Estimates, from a fitted model

# ML-estimated enthalpy of formation [eV/atom]; ML-estimated Debye temperature θ_D [kelvins]; ML-estimated bulk modulus [gigapascals]; ML-estimated total thermal conductivity [W/(m K)]
Br3C | 0.00, 130, 8.5, 1.5
TlAsO4 | -1.2, 270, 74, 5.5
F4GaLi | -3.1, 450, 57, 4.9
Br3.23Ta0.1Zr0.9 | -1.6, 140, 12.1, 0.9
CZr2 | -0.8, 400, 138, 33
ZnC6 | 0.15, 600, 138, 70
Co10NdPr | -0.10, 300, 112, 15
Cl10K2OsTi | -1.5, 160, 13.0, 0.67
CaFInIrO4 | -2.1, 350, 117, 3.6
N3Y4 | -1.7, 440, 129, 23
ZnFe6O10 | -1.7, 550, 190, 7.0
orthorhombic B2HoNaO6Rb2 (space group Pbcm) | -2.8, 350, 66, 1.5
Se3Y2 | -2.1, 250, 55, 2.6
Ho5Yb3 | -0.04, 130, 23.3, 3.0
As4Se9 | -0.09, 160, 15.2, 1.5
Bi2Co | 0.08, 200, 78, 1.8
CoCu3 | 0.07, 360, 145, 90
NiO2F6 | -1.0, 260, 14.6, 2.6
CeCl6NaRb2 | -2.4, 190, 20.4, 0.8
Br4Cr | -0.9, 150, 13.9, 1.2
cubic Se3Tl2 (space group Im-3m) | -0.23, 130, 22.8, 0.56
HfO6Se | -1.8, 320, 63, 4.0
O8ReSm4 | -3.3, 400, 152, 1.8
F10Fe3Na3Te | -2.5, 340, 56, 1.4
Mo2C0.95N0.05 | -0.13, 550, 318, 21
Ag5P5S12 | -0.28, 190, 23.9, 0.8
Ru2Sb | -0.07, 300, 195, 9
CaGe4MgO10 | -2.4, 520, 138, 3.7
Ga3.89C2.7N0.3 | 0.12, 480, 127, 5.7
In2SiO4F2 | -2.6, 430, 114, 5.1
LiCdCl3 | -1.6, 220, 26.4, 1.1
NdNi0.7Fe0.3O2.968 | -2.6, 430, 164, 2.7